# Neural-network predictions for possibly hypothetical materials

ML-r²SCAN+rVV10 run on Mo(110) on N-ended TaN(0001) (tungsten carbide structure) (remark: this method failed a lab check) finished: work of interfacial separation per unit area = 5.82 J m-2
ML-r²SCAN+rVV10 run on Nb(110) in contact with Al-terminated AlB₂(0001) (aluminium diboride type) (remark: this method failed a lab check) finished: work of interfacial separation per unit area = 4.40 J m-2